Estimated by a model fitted to DFT

ZrO2 (space group P42/nmc), +3 state of Sc_i, tetragonal
functional: estimated r2SCAN
rate-limiting migration barrier: 2.42 eV